Approximate values from a learned model for known or invented materials (not calculations).

We ran ML-r2SCAN meta-GGA on the Fe3As(0001) surface [No. 166] and found that its γ_surf is 1.13 J/m^2. When the (111) surface of Cu3WO6 [Ia-3] (from the bulk band edges) is calculated with ML-r2SCAN+U, the ionisation energy is 6.55 eV. We ran ML-r2SCAN meta-GGA on the HfO2–largely disordered Y3Tl interface (remark: a learned potential made the glass) and found that its unrelaxed interfacial separation energy per unit area is 3.98 J/m^2. We ran ML-HSE06 + spin-orbit coupling on the In0.375Al0.4375Ga0.1875As/InxAl1−xP (x = 0.5625) heterojunction (substrate: InP(001)) (remark: this method failed a lab check) and found that its VBO (first layer relative to the second layer) is 0.33 eV.